Estimated by a model fitted to DFT

| Compound | Method | Remark | Work of separation [J/m²] |
|---|---|---|---|
| cubic K2PdCl6(111) on cubic BaTe(100) | ML-predicted r2SCAN+rVV10 | - | 0.43 |
| tetragonal MoO2(100) on cubic Mo3Si(100) | ML-predicted r2SCAN+rVV10 | - | 3.1 |
| hexagonal LiNbO2(0001) on hexagonal ZnO(10-10) | ML-predicted r2SCAN+rVV10 | - | 1.55 |
| cubic Li(110) on tetragonal Co2B(101) | ML-predicted r2SCAN+rVV10 | - | 2.61 |
| cubic ScAuSn(110) on orthorhombic CaTiO3(100) | ML-predicted r2SCAN+rVV10 | - | 1.42 |
| CuPd(110) on InTaO4(−111) (wolframite structure) | ML-predicted r2SCAN+rVV10 | this method failed a lab check: a work of adhesion's change between two substrates | 1.25 |
| tetragonal Cu2HgSiTe4(001) on rhombohedral KPrS2(10-14) | ML-predicted r2SCAN+rVV10 | - | 0.55 |
| tetragonal AgGaS2(101) on cubic Li2Se(110) | ML-predicted r2SCAN+rVV10 | - | 0.85 |